Surrogate-model predictions

- Fm-3m Yb(100) on Pmmn Cu3Al(001): estimated r²SCAN+rVV10 work of separation 2.38 J/m²
- cubic LaAlO3 (110) with a B2 TiRe (111) overlayer: estimated r²SCAN+rVV10 (remark: this method failed a lab check: work of separation) work of separation 2.19 J/m²
- cubic RuAl (100) with a cubic SrPd2 (111) overlayer: estimated r²SCAN+rVV10 work of separation 2.76 J/m²
- cubic YP (100) with a cubic LaMg (110) overlayer: estimated r²SCAN+rVV10 work of separation 1.36 J/m²
- body-centered tetragonal In (001) with a δ-NbN (100) overlayer: estimated r²SCAN+rVV10 work of separation 1.09 J/m²
- spinel ZnRh2O4 (100) with a tetragonal SrGa4 (112) overlayer: estimated r²SCAN+rVV10 (remark: this method failed a lab check: work of separation) work of separation 3.3 J/m²
- orthorhombic CrB (111) with a cubic MgAu (110) overlayer: estimated r²SCAN+rVV10 work of separation 2.32 J/m²
- cubic YSb (100) with a cubic Pd16S7 (110) overlayer: estimated r²SCAN+rVV10 work of separation 2.01 J/m²
- rhombohedral CrGeTe3 (0001) with a fcc Cu (111) overlayer: estimated r²SCAN+rVV10 (remark: this method failed a lab check: work of separation) work of separation 0.94 J/m²
- scheelite-structured LiYF4 (101) covered by CuAu (101): estimated r²SCAN+rVV10 (remark: this method failed a lab check: a work of adhesion's change between two substrates) work of separation 0.49 J/m²
- hexagonal BN (0001) with a β′-NbRu (111) overlayer: estimated r²SCAN+rVV10 (remark: this method failed a lab check: work of separation) work of separation 0.68 J/m²
- Fm-3m CaO(100) on Fm-3m LaP(100): estimated r²SCAN+rVV10 work of separation 0.59 J/m²